At the ML-r2SCAN level, glassy silicon aluminum zirconium oxide (Al/(Si+Al+Zr) = 0.14, Zr/(Si+Al+Zr) = 0.06) (remark: a learned potential made the glass) shows a static relative permittivity of 4.52.
According to ML-r2SCAN, glassy TiTaZrAlO$_{x}$ (Ti:Ta:Zr:Al = 30:30:27:13) (remark: a learned potential made the glass) has a static relative permittivity of 20.8.
At the ML-r2SCAN level, amorphous Sn12Zn77P11 (remark: a learned potential made the glass) shows a static relative permittivity of 20.4.
According to ML-r2SCAN, glassy BiSiZrTiO$_{x}$ (Bi:Si:Zr:Ti = 32:24:22:22) (remark: a learned potential made the glass) has a static relative permittivity of 18.9.
According to ML-r2SCAN, glassy B$_{0.266}$C$_{0.734}$:H (21 at.% H, density 2.823 g/cm³) (remark: a learned potential made the glass) has a static relative permittivity of 11.3.
According to ML-r2SCAN, glassy SnAlMgZnO$_{x}$ (Sn:Al:Mg:Zn = 31:26:22:21) (remark: a learned potential made the glass) has a static relative permittivity of 12.1.
According to ML-r2SCAN, amorphous B80Sc18Zr2 oxide (remark: a learned potential made the glass) has a static relative permittivity of 5.97.
At the ML-r2SCAN level, glassy SnWGaO$_{x}$ (Sn:W:Ga = 64:22:14) (remark: a learned potential made the glass) shows a static relative permittivity of 13.6.
At the ML-r2SCAN level, amorphous Ge55Sb13Te18Se14 (remark: a learned potential made the glass) shows a static relative permittivity of 27.6.
According to ML-r2SCAN, glassy InSiZnGaO$_{x}$ (In:Si:Zn:Ga = 63:25:9:3) (remark: a learned potential made the glass) has a static relative permittivity of 12.4.
According to ML-r2SCAN, glassy AlHfTiO$_{x}$ (Al:Hf:Ti = 53:24:23) (remark: a learned potential made the glass) has a static relative permittivity of 14.9.
According to ML-r2SCAN, amorphous La49Zr37Si14 oxynitride with 13% N (remark: a learned potential made the glass) has a static relative permittivity of 22.8.
According to ML-r2SCAN, amorphous Si55N45 oxynitride with 13% N (remark: a learned potential made the glass) has a static relative permittivity of 5.69.
At the ML-r2SCAN level, amorphous Si86C10N4 at 2.483 g/cm³ (remark: a learned potential made the glass) shows a static relative permittivity of 18.1.
At the ML-r2SCAN level, glassy indium silicon magnesium oxide (Si/(In+Si+Mg) = 0.12, Mg/(In+Si+Mg) = 0.12) (remark: a learned potential made the glass) shows a static relative permittivity of 14.1.
At the ML-r2SCAN level, glassy ZnGeWO$_{x}$ (Zn:Ge:W = 64:25:11) (remark: a learned potential made the glass) shows a static relative permittivity of 11.8.